| crystal | symmetry | system | functional | remark | result |
|---|---|---|---|---|---|
| MnFe₄Zn | Pmma | (001) surface | ML-r2SCAN | - | workfunction 4.26 eV |
| Ti4V4Fe3NiPt6 | P4/mmm | - | ML-r2SCAN | - | predicted electronic band gap 0.00 eV |
| Y₅GeS₄ | I4/m | - | ML-r²SCAN+rVV10 | - | ΔHf -2.13 eV atom⁻¹ |
| Cu₂HgSiTe₃S | Cm | bromine dopant on a sulfur site (Br(S)) | ML-HSE06 | further charges may be stable | charge-state transition level (0/1+) referenced to the VBM 0.77 eV |
| TlScSe₂ | I-42d | - | ML-r²SCAN+rVV10 | - | ΔHf -1.26 eV atom⁻¹ |
| Ba₃FeS₅ | Pnma | (101) surface | ML-r2SCAN | - | OH adsorption energy (r2SCAN) -0.16 eV |
| CsPu(SO₄)₂ | P-1 | - | ML-DD-RSH-CAM with spin-orbit coupling | - | predicted electronic band gap 6.40 eV |
| Al0.8125Ga0.1875Sb/Hg0.6875Zn0.3125S0.0625Se0.5625Te0.375 on GaSb(001) | - | - | ML-HSE06 + SOC | this method failed a lab check | conduction band offset of Hg₀.₆₈₇₅Zn₀.₃₁₂₅S₀.₀₆₂₅Se₀.₅₆₂₅Te₀.₃₇₅ with respect to Al₀.₈₁₂₅Ga₀.₁₈₇₅Sb -1.42 eV |
| 4H-SiC/a-CaS interface | - | - | ML-r²SCAN with hybrid band edges | a learned potential made the glass; this method failed a lab check | conduction band offset of CaS with respect to 4H-SiC -0.11 eV |
| InGaZnO₄(11-20) [R3m] covered by PdCu₃(100) [Pm-3m] | - | - | ML-r²SCAN+rVV10 with HSE06 band edges | this method failed a lab check | φBn 0.40 eV |
| Gd3Al5O12 | Ia-3d | - | ML-r2SCAN | - | average electron effective mass 2.39 m0 |
| amorphous Ti51Se49 oxide | - | - | an ML model of a learned potential | - | dens. 3.92 g/cc |